Estimated by a model fitted to DFT

diamond (C), substitutional boron impurity next to a substitutional hydrogen impurity by ML-predicted HSE06 => pairing energy (positive means attraction) for neutral pair from neutral constituents 1.66 eV
InGaZnO4 in P2/m, Sn on Ga's site next to Zn on O's site, an ordered alloy by ML-predicted HSE06 (remark: shallow levels aren't counted) => (+/0) charge transition level above the VBM 2.12 eV
monoclinic HfO2, barium on the hafnium site next to interstitial nickel by ML-predicted HSE06 (remark: shallow levels aren't counted) => (0/-) charge transition level below the CBM 2.89 eV
beta-Si3N4 in P63/m, O on N's site next to interstitial Mn by estimated HSE06 => pairing energy (positive means attraction) for n-type limit, EF = Ec 0.74 eV
ordered Hf0.5Zr0.5O2 in Pc, potassium on the zirconium site next to scandium on the hafnium site, an ordered alloy by surrogate HSE06 (remark: shallow levels aren't counted) => (+/0) charge transition level above the VBM 0.76 eV
θ-Al2O3 in C2/m, vacancy of Al next to interstitial Cr by ML-HSE06 => pairing energy (positive means attraction) for (V_{Al}–Cr_{i})^{••} formed from V_{Al}^{×} + Cr_{i}^{••} 4.13 eV
baddeleyite (ZrO2), chlorine on the oxygen site next to niobium on the zirconium site by ML-predicted HSE06 (remark: shallow levels aren't counted) => (4+/2+) charge transition level above the VBM 0.39 eV
3C-SiC in F-43m, sulfur on the silicon site next to selenium on the silicon site by ML-predicted HSE06 => pairing energy (positive means attraction) for (S_{Si}–Se_{Si})^{••} formed from S_{Si}^{•} + Se_{Si}^{•} 0.63 eV
AlN, nickel on the aluminum site next to a vacancy on the nitrogen sublattice by ML-predicted HSE06 => pairing energy (positive means attraction) for (Ni_{Al}–V_{N})′ formed from Ni_{Al}′ + V_{N}^{×} 1.88 eV
β-Ga2O3 in C2/m, iodine on the oxygen site next to sulfur on the oxygen site by estimated HSE06 (remark: shallow levels aren't counted) => (3+/+) charge transition level above the VBM 1.42 eV
h-BN in P63/mmc, carbon on the boron site next to tantalum on the boron site by ML-estimated HSE06 => pairing energy (positive means attraction) for (C_{B}–Ta_{B})′ formed from C_{B}^{×} + Ta_{B}′ 1.49 eV
zircon (ZrSiO4), aluminum on the silicon site next to magnesium on the zirconium site by ML-HSE06 => pairing energy (positive means attraction) for (Al_{Si}–Mg_{Zr})′′′ formed from Al_{Si}′ + Mg_{Zr}′′ -0.69 eV